Predictions of a model fitted to DFT for known or invented materials (not simulated directly).

[ML-DFT-r2SCAN] Y3GaSi3 (space group Imm2): second-order elastic constant C66 = 87.6 GPa
[ML-DFT-r2SCAN] CrIr2Cu (space group No. 123): second-order elastic constant C66 = 147.5 GPa
[ML-DFT-r2SCAN] NbV2Zn4 (space group No. 139): second-order elastic constant C66 = 109.0 GPa
[ML-DFT-r2SCAN] Mg3Sc2TaN6 (space group No. 12): second-order elastic constant C66 = 133.2 GPa
[ML-DFT-r2SCAN] Zr5Zn3InGe (space group No. 6): second-order elastic constant C66 = 74.9 GPa
[ML-DFT-r2SCAN] HfRhSb (space group No. 62): second-order elastic constant C66 = 68.0 GPa
[ML-DFT-r2SCAN] Cu2InAlTe2S2 (space group No. 1): second-order elastic constant C66 = 31.9 GPa
[ML-DFT-r2SCAN] V4Ni4Ge7 (space group I4/mmm): second-order elastic constant C66 = 90.9 GPa
[ML-DFT-r2SCAN] CsCO2Pb6 (space group No. 14): second-order elastic constant C66 = 9.1 GPa
[ML-DFT-r2SCAN] Ti4S5 (space group No. 87): second-order elastic constant C66 = 57.4 GPa
[ML-DFT-r2SCAN] V2Co3Rh3 (space group No. 10): second-order elastic constant C66 = 141.6 GPa
[ML-DFT-r2SCAN] MnCu2Fe (space group No. 123): second-order elastic constant C66 = 88.9 GPa